Calculated results with some random noise added

At the approximate hybrid DFT (HSE06) level, an Al dopant on an In site adjacent to a Ga dopant on an In site (AlIn–GaIn) in cubic In$_2$O$_3$ shows a complex binding energy for Al$_{In}$ (q = +1) + Ga$_{In}$ (q = 0) → (Al$_{In}$-Ga$_{In}$) (q = +1) (energy released on pairing) of -0.08 eV. At the approximate hybrid DFT (HSE06) level, Ga on As's site next to Si on As's site in zinc-blende GaAs [F-43m] shows a complex binding energy for Ga$_{As}$ (q = -1) + Si$_{As}$ (q = -1) → (Ga$_{As}$-Si$_{As}$) (q = -2) (energy released on pairing) of -0.55 eV.